Approximate values from a learned model for real and hypothetical materials (not simulated directly).

We ran ML-DFT (r2SCAN) on the (0001) face of Mo15O50P2 (R-3, #148) and found that its ionization potential (IP) is 8.68 eV.

When the (10-14) surface of BaSrZrCO6 (R-3) is calculated with ML-DFT (r2SCAN), the ionization potential (IP) is 5.33 eV.

When the (100) surface of La6Ta3Cl13 (Fm-3m) is calculated with ML-DFT (r2SCAN), the ionization potential (IP) is 3.61 eV.

When the (100) face of cryolite-type sodium hexafluoroindate is calculated with ML-DFT (r2SCAN), the ionization potential (IP) is 8.06 eV.

When the (0001) surface of La6CoGe2S14 (P3) is calculated with ML-DFT (r2SCAN), the ionization potential (IP) is 5.06 eV.

We ran ML-DFT (r2SCAN) on the (110) face of CH7N7O4 (P-1, #2) and found that its ionization potential (IP) is 6.67 eV.

When the (10-3) face of AgMnSr3Sb3 (P21/m, #11) is calculated with ML-r2SCAN+rVV10, the ionization potential (IP) is 3.64 eV.

When the (100) face of HgMg2Se3 (Cmc21, #36) is calculated with ML-r2SCAN+rVV10, the ionization potential (IP) is 6.46 eV.

When the (001) surface of MgIn2Te4 (P-42m) is calculated with ML-r2SCAN+rVV10, the ionization potential (IP) is 5.49 eV.

When the (100) face of Al3YO6 (I422, #97) is calculated with ML-DFT (r2SCAN), the ionization potential (IP) is 6.43 eV.

When the (01-15) face of Ba3Sb2O8 (R-3, #148) is calculated with ML-DFT (r2SCAN), the ionization potential (IP) is 6.02 eV.

We ran ML-DFT (r2SCAN) on the (31-1) face of Ag5YRa2S6 (C2/m, #12) and found that its ionization potential (IP) is 4.70 eV.

We ran ML-DFT (r2SCAN) on the (120) face of BeAl4SiHgGeSb8 (I-4, #82) and found that its ionization potential (IP) is 4.86 eV.

We ran ML-DFT (r2SCAN) on the (010) face of Al3O5H (P-1, #2) and found that its ionization potential (IP) is 5.98 eV.

When the (110) face of InNaK2P2 (C2/c, #15) is calculated with ML-DFT (r2SCAN), the ionization potential (IP) is 2.80 eV.

We ran ML-DFT (r2SCAN) on the (10-12) face of Sr3LaO3As (P63/mmc, #194) and found that its ionization potential (IP) is 2.09 eV.

We ran ML-DFT (r2SCAN) on the (221) face of SnCa3Ba3Fr3H11 (Cmcm, #63) and found that its ionization potential (IP) is 2.69 eV.

When the (30-1) face of Fe4AsP3O16 (C2/m, #12) is calculated with ML-DFT (r2SCAN), the ionization potential (IP) is 6.93 eV.

We ran ML-r2SCAN+U+rVV10 on the (20-21) surface of TiTa3O6 (P-31m) and found that its ionization potential (IP) is 4.17 eV.

When the (102) face of Al2Sr5Si2N8 (Pbcn, #60) is calculated with ML-DFT (r2SCAN), the ionization potential (IP) is 2.50 eV.

We ran ML-r2SCAN+rVV10 on the (01-15) face of Cd6Mg6As4P2Se3 (R-3m, #166) and found that its ionization potential (IP) is 4.51 eV.

We ran ML-DFT (r2SCAN) on the (001) face of SiN2 (I-4m2, #119) and found that its ionization potential (IP) is 6.25 eV.

When the (011) surface of Ni2As2O7 (P-1) is calculated with ML-r2SCAN+rVV10, the ionization potential (IP) is 7.52 eV.

We ran ML-r2SCAN+rVV10 on the (10-17) face of ordered K0.5Na0.5Cu3O2 (R-3m, #166) and found that its ionization potential (IP) is 3.95 eV.

We ran ML-r2SCAN+rVV10 on the (010) face of ZnSiAsP (Cc, #9) and found that its ionization potential (IP) is 5.55 eV.

When the (001) face of Hf2PbO5 (P21/c, #14) is calculated with ML-DFT (r2SCAN), the ionization potential (IP) is 5.41 eV.

We ran ML-DFT (r2SCAN) on the (0001) surface of InSi2N3Cl2 (R32) and found that its ionization potential (IP) is 7.40 eV.

When the (21-31) surface of ZrNb2O5 (R-3) is calculated with ML-DFT (r2SCAN), the ionization potential (IP) is 4.00 eV.

We ran ML-DFT (r2SCAN) on the (-111) face of ordered CeSbI0.5Cl0.5 (P-1, #2) and found that its ionization potential (IP) is 4.28 eV.

We ran ML-DFT (r2SCAN) on the (100) face of spinel mercury indium sulfide and found that its ionization potential (IP) is 6.07 eV.

We ran ML-DFT (r2SCAN) on the (110) face of SnZnRb2O4 (Pc, #7) and found that its ionization potential (IP) is 4.20 eV.

When the (11-20) surface of ZrAs12C12 (P3m1) is calculated with ML-DFT (r2SCAN), the ionization potential (IP) is 4.93 eV.